These calculated values have been blurred a little, so none is exact

With approximate HSE06, we obtain for a defect pair of a substitutional S impurity at the O site and a F interstitial defect in m-HfO₂ (remark: S_O–F_i(+5) can rearrange into a lower defect; the host may rearrange around S_O–F_i(+5); S_O–F_i(+5) may not be converged; S_O–F_i(+3) can rearrange into a lower defect; S_O–F_i can rearrange into a lower defect; the host may rearrange around S_O–F_i(+3)) an E(+5/+3) - E_VBM of 1.38 eV.
With approximate r2SCAN, we obtain for Li interstitial migration in bulk 2H-WS₂ in P6₃/mmc, no. 194 (1+ charge state) an energy barrier for migration within the (0 0 1) plane of 0.65 eV.
With approximate HSE06, we obtain for N on O's site next to a vacancy of Al in θ-Al2O3 in C2/m (remark: N_O–v_Al can rearrange into a lower defect) a binding energy Eb (> 0 is attractive) for N_O⁰ + Va_Al⁻² → (N_O–Va_Al)⁻² of 1.26 eV.
With approximate HSE06, we obtain for a defect pair of a substitutional C impurity at the As site and a substitutional O impurity at the As site in B3 AlAs a binding energy Eb (> 0 is attractive) for Fermi energy at mid-gap of 0.79 eV.
With approximate HSE06, we obtain for a defect pair of a substitutional Ga impurity at the Hf site and a substitutional Ta impurity at the Hf site in monoclinic ordered Hf₀.₅Zr₀.₅O₂ in Pc, no. 7 (alloy in an ordered configuration) (remark: some electrons of Ga_Hf–Ta_Hf(-4) may be the host's own; some electrons of Ga_Hf–Ta_Hf(-5) may be the host's own; Ga_Hf–Ta_Hf(-5) may not be converged; the host may rearrange around Ga_Hf–Ta_Hf(-5); the host may rearrange around Ga_Hf–Ta_Hf(-4)) an E(-4/-5) - E_VBM of 5.16 eV.
With approximate HSE06, we obtain for As on C's site next to S on C's site in C in Fd-3m (remark: As_C–S_C(0) has rearranged away from the named sites; the host may rearrange around As_C–S_C(0)) a binding energy Eb (> 0 is attractive) for neutral defects of 3.17 eV.
Calculations on a defect pair of a substitutional N impurity at the C site and a substitutional O impurity at the C site in 4H-SiC with approximate HSE06 yield an E(+2/+1) - E_VBM of 1.75 eV.
Calculations on a defect pair of a substitutional N impurity at the O site and a substitutional Ti impurity at the In site in bixbyite In₂O₃ with approximate HSE06 (remark: N_O–Ti_In(+5) may not be converged) yield a binding energy Eb (> 0 is attractive) for N_O⁺⁴ + Ti_In⁺¹ → (N_O–Ti_In)⁺⁵ of -1.06 eV.
Calculations on a defect pair of substitutional Si and a Li interstitial defect in alpha-Ge with approximate HSE06 yield a binding energy Eb (> 0 is attractive) for Fermi energy at mid-gap of 0.42 eV.
Calculations on Mg on B's site next to O on N's site in BN in F-43m with approximate HSE06 (remark: at or just beyond a band edge in HSE06) yield an E(0/-2) - E_VBM of 5.63 eV.
With approximate HSE06, we obtain for P on Si's site next to a vacancy of Si in diamond cubic Si in Fd-3m an E(+1/0) - E_VBM of 0.08 eV.
With approximate r2SCAN, we obtain for Va_Ti-mediated In_Ti diffusion in C54 TiSi₂ in Fddd, no. 70 an energy barrier for migration along [1 0 1] of 4.38 eV.
With approximate HSE06, we obtain for Zn on Ga's site next to a vacancy of As in CuAu-I ordered InGaAs2 in P-4m2 (an ordered alloy) an E(+2/0) - E_VBM of 0.39 eV.
With approximate HSE06, we obtain for a defect pair of a substitutional In impurity at the Ga site and a vacant Ga site in beta-Ga₂O₃ (remark: In_Ga–v_Ga can rearrange into a lower defect; v_Ga can rearrange into a lower defect) a binding energy Eb (> 0 is attractive) for neutral defects of 0.05 eV.
With approximate HSE06, we obtain for a defect pair of a substitutional C impurity at the P site and a substitutional Cd impurity at the In site in cubic InP in F4̄3m, no. 216 (remark: C_P–Cd_In can rearrange into a lower defect) an E(-1/-2) - E_VBM of 0.63 eV.
Calculations on a defect pair of a vacant Mo site and a vacant Mo site in molybdenite (MoS₂) in P6₃/mmc, no. 194 with approximate HSE06 (remark: v_Mo–v_Mo(-1) can rearrange into a lower defect; v_Mo–v_Mo can rearrange into a lower defect; the host may rearrange around v_Mo–v_Mo(-1)) yield a binding energy Eb (> 0 is attractive) for Va_Mo⁻¹ + Va_Mo⁰ → (Va_Mo–Va_Mo)⁻¹ of 3.04 eV.
Calculations on a defect pair of a substitutional C impurity at the Si site and a substitutional Mg impurity at the Si site in beta-Si₃N₄ in P6₃/m, no. 176 with approximate HSE06 yield a binding energy Eb (> 0 is attractive) for neutral defects of 2.13 eV.
With approximate HSE06, we obtain for a vacancy of O next to a vacancy of O in rutile TiO2 in P42/mnm (remark: sensitive to the host's soft mode; v_O–v_O(+4) may not be converged) an E(+4/0) - E_VBM of 3.42 eV.
Calculations on N interstitial migration in garnet Y₃Al₅O₁₂ in Ia3̄d, no. 230 (3+ charge state) with approximate r2SCAN yield a migration barrier in all three dimensions of 0.96 eV.
Calculations on a defect pair of a substitutional Al impurity at the Ga site and a substitutional Zn impurity at the Ga site in alpha-GaN with approximate HSE06 yield a binding energy Eb (> 0 is attractive) for Fermi energy at mid-gap of -0.24 eV.
With approximate HSE06, we obtain for a defect pair of a substitutional Sn impurity at the In site and a vacant In site in monoclinic InGaZnO₄ in P2/m, no. 10 (alloy in an ordered configuration) (remark: the host may rearrange around Sn_In–v_In(+1); the host may rearrange around v_In(0)) a binding energy Eb (> 0 is attractive) for Sn_In⁺¹ + Va_In⁰ → (Sn_In–Va_In)⁺¹ of 0.47 eV.
With approximate r2SCAN, we obtain for Va_Be-mediated Cu_Be diffusion in wurtzite BeO in P6₃mc, no. 186 (2- charge state, unpaired electrons: 1) an energy barrier for migration within the (0 0 1) plane of 1.94 eV.
Calculations on O interstitial migration in fluorite-type CaF₂ in Fm3̄m, no. 225 (neutral charge state) with approximate HSE06 yield a migration barrier in all three dimensions of 0.94 eV.
Calculations on As on Si's site next to a vacancy of Si in alpha-quartz SiO2 in P3221 with approximate HSE06 (remark: As_Si–v_Si(+1) may not be converged) yield an E(+1/0) - E_VBM of 2.48 eV.